Machine-learning estimates for known or invented materials (not first-principles results)

At the ML-r2SCAN level, Mg2Pt5Si3 in Cmc2_1 shows a real part of the dielectric constant at a wavelength of 633 nm of -2.1.
According to ML-r2SCAN, Pt2Ti3Ru in R-3m has a real part of the dielectric constant at a wavelength of 633 nm of 9.3.